Estimated by a model fitted to DFT

Q: What does ML-estimated HSE give for the complex formed by a P-on-Hf substitution and interstitial Cu in monoclinic HfO2 (remark: shallow levels aren't counted)?
A: The transition level below conduction band (+3/+2) is 3.54 eV.

Task: estimate the ML-estimated HSE result for the complex formed by a Li-on-Mg substitution and interstitial N in MgO (remark: shallow levels aren't counted).
Answer: transition level below conduction band (+2/+1) 5.77 eV

Task: estimate the ML-estimated HSE result for the complex formed by a Bi-on-C substitution and Si on the C site in 4H-SiC (remark: shallow levels aren't counted).
Answer: transition level below conduction band (+1/-1) 0.58 eV

Task: estimate the ML-HSE result for the complex formed by a Ga-site vacancy and interstitial Li in beta-Ga2O3 (remark: shallow levels aren't counted).
Answer: transition level below conduction band (0/-1) 2.85 eV

Q: What does estimated HSE give for Mg on Zn's site next to interstitial C in wurtzite ZnO (space group P63mc) (remark: shallow levels aren't counted)?
A: The transition level below conduction band (+2/+1) is 1.46 eV.